ML estimates (not simulated directly).

With ML-r2SCAN, we obtain for Zr2FeAg in P4/mmm a bulk resistivity at room temperature of 31 micro-ohm cm.
Calculations on a-Si0.32As0.22Se0.46 with ML-r2SCAN+rVV10 (remark: a learned potential made the glass) yield an E_form of -0.2 eV/atom.
With ML-r2SCAN, we obtain for HfRhPdAu in Pmmm a formation energy of -0.8 eV/atom.
With ML-r2SCAN+rVV10, we obtain for Ir(111)/C-terminated antiperovskite-type Ti3AlC(111) (remark: this method failed a lab check) a work of separation of 5.5 J m⁻².